Predictions of a model fitted to DFT for real and hypothetical materials

a-Lu<sub>0.8</sub>Al<sub>0.2</sub>O<sub>1.5</sub>/GaN by ML-r2SCAN with hybrid band edges (remark: a learned potential made the glass; this method failed a lab check) => electron barrier from the semiconductor into the insulator 1.6 eV
a-Be<sub>0.7</sub>Ge<sub>0.3</sub>O/MoS<sub>2</sub> monolayer by ML-r2SCAN with hybrid band edges (remark: a learned potential made the glass; this method failed a lab check) => electron barrier from the semiconductor into the insulator 2.3 eV
a-Ba<sub>0.7</sub>Al<sub>0.3</sub>O<sub>1.15</sub>/4H-SiC by ML-r2SCAN with hybrid band edges (remark: a learned potential made the glass; this method failed a lab check) => electron barrier from the semiconductor into the insulator 0.3 eV
a-Zn<sub>0.6</sub>Zr<sub>0.4</sub>O<sub>1.7</sub>/GaN by ML-r2SCAN with hybrid band edges (remark: a learned potential made the glass; this method failed a lab check) => electron barrier from the semiconductor into the insulator 0.9 eV
a-Nb<sub>0.8</sub>As<sub>0.2</sub>O<sub>2.5</sub>/GaSb by ML-r2SCAN with hybrid band edges (remark: a learned potential made the glass; this method failed a lab check) => electron barrier from the semiconductor into the insulator 0.8 eV
a-Ga<sub>0.7</sub>Dy<sub>0.3</sub>O<sub>1.5</sub>/GaN by ML-r2SCAN with hybrid band edges (remark: a learned potential made the glass; this method failed a lab check; 4f levels left out) => electron barrier from the semiconductor into the insulator 0.7 eV
amorphous Si0.6Zn0.4O0.97N0.42 on 4H-SiC by ML-r2SCAN with hybrid band edges (remark: a learned potential made the glass; this method failed a lab check) => electron barrier from the semiconductor into the insulator 0.8 eV
a-Ta<sub>0.7</sub>Ga<sub>0.3</sub>O<sub>2.2</sub>/MoS<sub>2</sub> monolayer by ML-r2SCAN with hybrid band edges (remark: a learned potential made the glass; this method failed a lab check) => electron barrier from the semiconductor into the insulator 1.3 eV